# Machine-learning estimates for materials that may not exist

We ran ML-HSE06 with spin–orbit coupling on the Ga0.75In0.25Sb/Ga0.1875Al0.8125Sb interface grown on InAs(110) (remark: this method failed a lab check) and found that its VBM of In0.25Ga0.75Sb relative to Al0.8125Ga0.1875Sb is 0.45 eV. When Ga on Ge's site in BaGeSiO5 (C2/c) is calculated with ML-hybrid DFT (HSE06) (remark: further charges may be stable), the ε(0/−) − E_v is 0.99 eV. When Be2Ge8H2N12O (C2/c, #15) is calculated with ML-r²SCAN+rVV10, the bulk elastic modulus is 119 GPa. We ran ML-DFT (r2SCAN) on C2MnO7 (P21/c, #14) and found that its shear modulus μ is 29.7 GPa. We ran ML-r²SCAN+rVV10 with HSE06 band edges on P on Se's site in AsSe2 (C2) (remark: further charges may be stable) and found that its ε(+/0) − E_v is 0.40 eV. When LaBTeO5 (P-1) (at 300 K) is calculated with ML-r²SCAN+rVV10, the k_L (no isotope scattering) is 2.88 W m-1 K-1. We ran ML-HSE06 with spin–orbit coupling on Hg0.6875Mg0.3125Se/In0.6875Ga0.3125P0.5Sb0.5 on GaSb(001) (remark: this method failed a lab check) and found that its CBM of In0.6875Ga0.3125P0.5Sb0.5 relative to Hg0.6875Mg0.3125Se is 0.61 eV. We ran ML-r²SCAN+rVV10 on C4H10ClNO3 (P-1, #2) and found that its electron effective mass m* is 3.7 m_0. We ran an ML model of a dielectric-dependent hybrid with spin–orbit coupling on the La0.5Bi0.5Ga0.75In0.25O3/SrSnO3 interface grown on KNb0.75Sb0.25O3(001) (remark: this method failed a lab check) and found that its VBM of La0.5Bi0.5Ga0.75In0.25O3 relative to SrSnO3 is 1.39 eV. When Ti3Al(0001) [P63/mmc] deposited on Ta4GeC3(0001) [P63/mmc] is calculated with ML-r²SCAN+rVV10 (remark: this method failed a lab check), the work of separation W_sep is 4.92 J/m2. When amorphous titanium tantalum silicon oxide (Ta/(Ti+Ta+Si) = 0.29, Si/(Ti+Ta+Si) = 0.13) is calculated with ML-r²SCAN+rVV10 (remark: a learned potential made the glass), the Young's modulus of elasticity is 99 GPa. We ran ML-DFT (r2SCAN) on Cr2WO5 (Pnma) and found that its electron effective mass m* is 2.26 m_0. We ran ML-DFT (r2SCAN) on As2BrLa3O7 (P42/mnm, #136) and found that its electron effective mass m* is 1.34 m_0. We ran ML-r²SCAN with HSE06 band edges on Mg on Al's site in Ca2Al2Hf2O9 (Pbcn) (remark: further charges may be stable) and found that its ε(0/−) − E_v is 1.54 eV. We ran ML-DFT (r2SCAN) on a neutral carbon monovacancy in C4ReTi3 (Fmm2, #42) (under carbon-rich conditions) and found that its formation energy E_f is 0.09 eV. We ran ML-hybrid DFT (HSE06) on RbCaAs3 (P1) and found that its estimated energy gap is 1.18 eV. When Cu2GeO3 (C2/c, #15) is calculated with ML-r²SCAN+U, the formation energy per atom is -1.16 eV per atom. When CoSn2 on SiGe(110) is calculated with ML-r²SCAN with HSE06 band edges (remark: this method failed a lab check), the electron Schottky barrier is 0.76 eV. When the (213) surface of STi2Ir2 (I4/mmm) is calculated with an ML model of the study of adsorption in HSE06+D4 (starting from r²SCAN's structures), the ΔE_ads of H (HSE06-D4) is -0.94 eV. When H28N4Ni24O4 (P-1, #2) is calculated with ML-r²SCAN+rVV10, the formation energy per atom is -0.13 eV per atom. When CuMnS4Zn2 (I-42m, #121) is calculated with ML-r²SCAN+rVV10, the bulk elastic modulus is 78 GPa. We ran ML-hybrid DFT (HSE06) on NaRbSbTl (R3m, #160) and found that its estimated energy gap is 0.94 eV. When Mg6Ni6Sr(103) surface (Immm, #71) is calculated with ML-DFT (r2SCAN), the surface formation energy is 1.11 J/m2. We ran ML-DFT (r2SCAN) on Y2NiCuC2 (I4/mmm) and found that its formation energy per atom is -0.32 eV per atom. When amorphous SiO2/HfO2 with an oxide layer of 50% Ac and 50% Th is calculated with ML-DFT (r2SCAN) (remark: a learned potential made the glass; this method failed a lab check; the HfO2 is largely crystalline), the change in threshold voltage is -0.509 V. We ran ML-DFT (r2SCAN) on CdSe2(100) surface (Pa-3, #205) and found that its IP is 5.08 eV. We ran ML-r²SCAN+rVV10 on Se14Si7SnTe2(100) surface (Pna21, #33) and found that its surface formation energy is 0.30 J/m2. When double perovskite O6SbSr2Y(10-1) surface (from the bulk band edges) is calculated with ML-hybrid DFT (HSE06), the IP is 7.08 eV. When BaCd2SiIr3Au2 (P-6m2) is calculated with ML-DFT (r2SCAN), the bulk elastic modulus is 123 GPa. We ran ML-r²SCAN+rVV10 on INOW(010) surface (Pnma, #62) and found that its surface formation energy is 0.15 J/m2. When AlIr2Sc (P4/mmm, #123) is calculated with ML-DFT (r2SCAN), the bare plasma frequency ω_pl is 2.86 eV. We ran ML-DFT (r2SCAN) on the In_Te + Te_In antisite pair in In6O12Te (R-3, #148) (charge: 0) and found that its energy required to interchange two atoms on nearby lattice sites is 3.07 eV.